Surrogate-model predictions

{"compound": "Pa-3 PtP2(100) on R-3 CaSnO3(01-12)", "method": "estimated r2SCAN+rVV10", "work of separation [J/m²]": 1.75}
{"compound": "Ag(001) on an Y₂O₃(110) substrate", "method": "estimated r2SCAN+rVV10", "remark": "this method failed a lab check: a work of adhesion's change between two substrates", "work of separation [J/m²]": 0.87}
{"compound": "tetragonal CdAs₂(110)/high-temperature BaGeO₃(001) stack", "method": "estimated r2SCAN+rVV10", "work of separation [J/m²]": 0.81}
{"compound": "monoclinic TaAs₂(201̄)/orthorhombic PdGe(111) stack", "method": "estimated r2SCAN+rVV10", "work of separation [J/m²]": 1.96}
{"compound": "cubic HfN(100)/tetragonal LaOBr(001) stack", "method": "estimated r2SCAN+rVV10", "remark": "this method failed a lab check: work of separation", "work of separation [J/m²]": 0.6}
{"compound": "In(101) on a LaPO₄(001) substrate", "method": "estimated r2SCAN+rVV10", "remark": "this method failed a lab check: a work of adhesion's change between two substrates", "work of separation [J/m²]": 0.46}
{"compound": "B2 HoHg(111)/hexagonal Ru(101̄0) stack", "method": "estimated r2SCAN+rVV10", "work of separation [J/m²]": 3.89}
{"compound": "hexagonal Ru(101̄1)/NaCl-type TbAs(100) stack", "method": "estimated r2SCAN+rVV10", "work of separation [J/m²]": 2.99}
{"compound": "TaN(101̄0) [P6̄m2]/pyrochlore Bi₂Ru₂O₇(100) stack", "method": "estimated r2SCAN+rVV10", "work of separation [J/m²]": 1.01}
{"compound": "P42/nmc Nb4O5(100) on Fm-3m Al(100)", "method": "estimated r2SCAN+rVV10", "work of separation [J/m²]": 2.69}
{"compound": "P-62m Pd2Si(10-10) on Fd-3m PrMg2(110)", "method": "estimated r2SCAN+rVV10", "work of separation [J/m²]": 2.99}
{"compound": "tetragonal WSi₂(101)/orthorhombic YBO₃(100) stack", "method": "estimated r2SCAN+rVV10", "remark": "this method failed a lab check: work of separation", "work of separation [J/m²]": 1.55}
{"compound": "C11b TaNi₂(001)/orthorhombic MoGe₂(100) stack", "method": "estimated r2SCAN+rVV10", "work of separation [J/m²]": 3.77}
{"compound": "CrB-type TaB(001)/rhombohedral Ti₈C₅(011̄2) stack", "method": "estimated r2SCAN+rVV10", "work of separation [J/m²]": 4.2}
{"compound": "Pb(111) on a MoO₃(100) substrate", "method": "estimated r2SCAN+rVV10", "remark": "this method failed a lab check: a work of adhesion's change between two substrates", "work of separation [J/m²]": 0.67}
{"compound": "orthorhombic ScGe₂(010)/orthorhombic Gd₃NbO₇(010) stack", "method": "estimated r2SCAN+rVV10", "remark": "this method failed a lab check: work of separation", "work of separation [J/m²]": 1.15}